La2Ag2O2TeSe (No. 1); ML-r²SCAN; predicted derivative of the band gap with respect to ln V: -2.32 eV
SrH12C10Se3O17 (No. 2); ML-r2SCAN+rVV10; predicted derivative of the band gap with respect to ln V: 1.64 eV
CaS2 (No. 140); ML-r²SCAN; predicted derivative of the band gap with respect to ln V: 0.64 eV
Rb2AgNbS4 (No. 70); ML-r2SCAN+rVV10; predicted derivative of the band gap with respect to ln V: 0.09 eV
Li6Ta2Fe3Te2O16 (No. 1); ML-r2SCAN+U; predicted derivative of the band gap with respect to ln V: 1.48 eV
Bi2S5 (No. 79); ML-r²SCAN; predicted derivative of the band gap with respect to ln V: 1.63 eV
MgZnSnGeN4 (No. 7); ML-r²SCAN; predicted derivative of the band gap with respect to ln V: -4.51 eV
La4W3MoO14 (C2/m); ML-r2SCAN+U; predicted derivative of the band gap with respect to ln V: 1.08 eV